{"formula": "a-ZrO₂ covered by crystalline Zr₃NbN₄", "xc": "ML-r2SCAN", "remark": "a learned potential made the glass; this method failed a lab check", "WF_eff [eV]": 3.48}
{"formula": "Al3Cr on amorphous ZrO2", "xc": "ML-r2SCAN", "remark": "a learned potential made the glass; this method failed a lab check", "WF_eff [eV]": 3.63}
{"formula": "La3Au on amorphous ZrO2", "xc": "ML-r2SCAN", "remark": "a learned potential made the glass; this method failed a lab check", "WF_eff [eV]": 3.57}
{"formula": "a-ZrO₂ covered by BaTl, with 7 O/nm² at the interface", "xc": "ML-r2SCAN", "remark": "a learned potential made the glass; this method failed a lab check", "WF_eff [eV]": 3.90}
{"formula": "a-Al₂O₃ covered by crystalline Zr₃MoC₄", "xc": "ML-r2SCAN", "remark": "a learned potential made the glass; this method failed a lab check", "WF_eff [eV]": 3.91}
{"formula": "a-Al₂O₃ covered by PdTa", "xc": "ML-r2SCAN", "remark": "a learned potential made the glass; this method failed a lab check", "WF_eff [eV]": 4.27}
{"formula": "a-ZrO₂ covered by largely disordered Pb₃Sc", "xc": "ML-r2SCAN", "remark": "a learned potential made the glass; this method failed a lab check", "WF_eff [eV]": 3.67}
{"formula": "a-HfO₂ covered by crystalline Sr₃Y, with 2 O/nm² at the interface", "xc": "ML-r2SCAN", "remark": "a learned potential made the glass; this method failed a lab check", "WF_eff [eV]": 3.28}
{"formula": "a-HfO₂ covered by crystalline TaZr", "xc": "ML-r2SCAN", "remark": "a learned potential made the glass; this method failed a lab check", "WF_eff [eV]": 3.60}
{"formula": "a-SiO₂ covered by BiZn", "xc": "ML-r2SCAN", "remark": "a learned potential made the glass; this method failed a lab check", "WF_eff [eV]": 4.09}
{"formula": "a-Al₂O₃ covered by largely disordered LuNb", "xc": "ML-r2SCAN", "remark": "a learned potential made the glass; this method failed a lab check", "WF_eff [eV]": 3.38}
{"formula": "a-SiO₂ covered by GaBe", "xc": "ML-r2SCAN", "remark": "a learned potential made the glass; this method failed a lab check", "WF_eff [eV]": 4.08}
{"formula": "a-ZrO₂ covered by crystalline Zr₃ScLu₄, with 2 O/nm² at the interface", "xc": "ML-r2SCAN", "remark": "a learned potential made the glass; this method failed a lab check", "WF_eff [eV]": 3.47}
{"formula": "a-HfO₂ covered by largely disordered PtTi, with 7 O/nm² at the interface", "xc": "ML-r2SCAN", "remark": "a learned potential made the glass; this method failed a lab check", "WF_eff [eV]": 4.30}
{"formula": "a-HfO₂ covered by largely disordered HfPb", "xc": "ML-r2SCAN", "remark": "a learned potential made the glass; this method failed a lab check", "WF_eff [eV]": 3.54}
{"formula": "a-ZrO₂ covered by Hf₃Ta", "xc": "ML-r2SCAN", "remark": "a learned potential made the glass; this method failed a lab check", "WF_eff [eV]": 3.71}